ML estimates for real and hypothetical materials

[ML-r²SCAN+rVV10] P29.4Y4.3La2.1O26.3N37.9 glass (remark: a learned potential made the glass): Young's modulus = 130 GPa
[ML-r²SCAN] amorphous Co45Fe17Si20B18 (remark: a learned potential made the glass; the modulus is about 15% above a fully relaxed glass's): Young's modulus = 191 GPa
[ML-r²SCAN+rVV10] (Si0.54Hf0.46)O2 glass (remark: a learned potential made the glass): Young's modulus = 86 GPa
[ML-r²SCAN+rVV10] Hf24.3Si13Sc4.6O11.6N46.5 glass (remark: a learned potential made the glass): Young's modulus = 173 GPa
[ML-r²SCAN] amorphous Ni47B34Ta7Si12 (remark: a learned potential made the glass; the modulus is about 15% above a fully relaxed glass's): Young's modulus = 184 GPa
[ML-r²SCAN+rVV10] tungsten-germanium-antimony-tellurium glass (25 at.% W, 49 at.% Ge, 14 at.% Sb and 12 at.% Te) (remark: a learned potential made the glass): Young's modulus = 72 GPa
[ML-r²SCAN+rVV10] Hf-Zn-O glass (cation ratio Hf:Zn = 75:25) (remark: a learned potential made the glass): Young's modulus = 138 GPa
[ML-r²SCAN+rVV10] Zr-Ga-Y-O glass (cation ratio Zr:Ga:Y = 74:20:6) (remark: a learned potential made the glass): Young's modulus = 135 GPa
[ML-r²SCAN+rVV10] amorphous Hf59Ti33Co8 oxide (remark: a learned potential made the glass): Young's modulus = 137 GPa
[ML-r²SCAN+rVV10] Si28.6Nb5.9O53.1N12.5 glass (remark: a learned potential made the glass): Young's modulus = 89 GPa
[ML-r²SCAN+rVV10] Si0.851C0.149:H glass (13 at.% H, ρ = 1.970 g/cm³) (remark: a learned potential made the glass): Young's modulus = 85 GPa
[ML-r²SCAN] amorphous Co52Zr23Ti25 (remark: a learned potential made the glass; the modulus is about 15% above a fully relaxed glass's): Young's modulus = 109 GPa
[ML-r²SCAN+rVV10] Ta-La-Nb-Hf-O glass (cation ratio Ta:La:Nb:Hf = 59:18:16:7) (remark: a learned potential made the glass): Young's modulus = 87 GPa
[ML-r²SCAN+rVV10] calcium-carbon-nitrogen glass (52 at.% Ca, 22 at.% C and 26 at.% N, ρ = 3.231 g/cm³) (remark: a learned potential made the glass): Young's modulus = 118 GPa
[ML-r²SCAN] non-crystalline iron-nickel-tantalum-boron (49 at.% Fe, 15 at.% Ni, 6 at.% Ta and 30 at.% B) (remark: a learned potential made the glass; the modulus is about 15% above a fully relaxed glass's): Young's modulus = 192 GPa
[ML-r²SCAN+rVV10] yttrium-silicon-nitrogen-hydrogen glass (58 at.% Y, 15 at.% Si, 18 at.% N and 9 at.% H, ρ = 2.088 g/cm³) (remark: a learned potential made the glass): Young's modulus = 74 GPa
[ML-r²SCAN] amorphous Fe52B35Hf9Nb4 (remark: a learned potential made the glass; the modulus is about 15% above a fully relaxed glass's): Young's modulus = 197 GPa
[ML-r²SCAN] non-crystalline tantalum-boron (74 at.% Ta and 26 at.% B) (remark: a learned potential made the glass; the modulus is about 15% above a fully relaxed glass's): Young's modulus = 208 GPa
[ML-r²SCAN+rVV10] SiN0.587 glass (ρ = 2.385 g/cm³) (remark: a learned potential made the glass): Young's modulus = 149 GPa
[ML-r²SCAN+rVV10] amorphous La59Nb34Ti7 oxide (remark: a learned potential made the glass): Young's modulus = 80 GPa
[ML-r²SCAN+rVV10] Al-doped ZrO2 glass (9 cation % Al) (remark: a learned potential made the glass): Young's modulus = 141 GPa
[ML-r²SCAN+rVV10] Ta-Ti-Ba-Ge-O glass (cation ratio Ta:Ti:Ba:Ge = 43:26:16:15) (remark: a learned potential made the glass): Young's modulus = 80 GPa
[ML-r²SCAN+rVV10] C:H glass (4 at.% H, ρ = 3.457 g/cm³) (remark: a learned potential made the glass): Young's modulus = 723 GPa
[ML-r²SCAN+rVV10] germanium-antimony-tellurium-sulfur glass (30 at.% Ge, 39 at.% Sb, 8 at.% Te and 23 at.% S) (remark: a learned potential made the glass): Young's modulus = 33.8 GPa